Estimates for ideal, clean interfaces

Compound  Functional  Remark  Work of separation [J/m²]
orthorhombic PdP2O6 (010) grown on cubic PbSe (100)  ML-r²SCAN+rVV10  -  0.5
hexagonal Ru (10-11) grown on rhombohedral IrF3 (01-12)  ML-r²SCAN+rVV10  this method failed a lab check: work of separation  2
cubic ZrIr3 (110) grown on orthorhombic MoGe2 (001)  ML-r²SCAN+rVV10  -  4.7
pyrite-type PtAs2 (110) grown on monoclinic As2Se3 (010)  ML-r²SCAN+rVV10  -  0.6
rhombohedral KErTe2 (10-14) grown on cubic ScPtSb (110)  ML-r²SCAN+rVV10  -  0.9
hexagonal WN (10-10) grown on orthorhombic Ru5Si3 (010)  ML-r²SCAN+rVV10  -  1.9
trigonal Co2AlSi2 (11-20) grown on tetragonal NbTe4 (110)  ML-r²SCAN+rVV10  -  1.2
Fd-3m LiZn(100) on Pm-3m RuAl(110)  ML-r²SCAN+rVV10  -  2.9
cubic HfB12 (111) grown on cubic RuTe2 (111)  ML-r²SCAN+rVV10  this method failed a lab check: work of separation  2.6
orthorhombic Pd7Se4 (100) grown on B2 SmRh (110)  ML-r²SCAN+rVV10  -  2.7
orthorhombic MoGe2 (001) grown on orthorhombic Sc2S3 (001)  ML-r²SCAN+rVV10  this method failed a lab check: work of separation  1.1
Ir(001) on ZnTiO3(10−14) (ilmenite structure)  ML-r²SCAN+rVV10  this method failed a lab check: a work of adhesion's change between two substrates  1.5
cubic LaRh2 (111) grown on tetragonal V8N (100)  ML-r²SCAN+rVV10  -  3.4
cubic NiAl (110) grown on rhombohedral NaRhO2 (10-14)  ML-r²SCAN+rVV10  this method failed a lab check: work of separation  1.9
tetragonal MgF2 (101) grown on tetragonal NiF2 (101)  ML-r²SCAN+rVV10  -  2.1
P63/mmc V2AlC(0001) on Fm-3m BaF2(111)  ML-r²SCAN+rVV10  this method failed a lab check: work of separation  0.8
Cmcm ZrSi2(021) on C2/c Bi2Se3O10(100)  ML-r²SCAN+rVV10  this method failed a lab check: work of separation  1.4
Fm-3m Cu(110) on Fm-3m Rb2S(110)  ML-r²SCAN+rVV10  this method failed a lab check: work of separation  0.9
Fd-3m ZnAl2O4(110) on Pnma CaSnO3(001)  ML-r²SCAN+rVV10  -  2.9
CsCl-type YAg (100) grown on cubic Ba3SnO (110)  ML-r²SCAN+rVV10  -  1
orthorhombic PdSi (011) grown on high-temperature BaSiO3 (001)  ML-r²SCAN+rVV10  this method failed a lab check: work of separation  1.3
β-Co (110) grown on orthorhombic Sr2Si (100)  ML-r²SCAN+rVV10  this method failed a lab check: work of separation  2.2
P21/m ZrTe3(001) on Pm-3m LaPb3(110)  ML-r²SCAN+rVV10  -  0.9
hexagonal TiSe (10-10) grown on tetragonal CdSiAs2 (110)  ML-r²SCAN+rVV10  this method failed a lab check: work of separation  0.7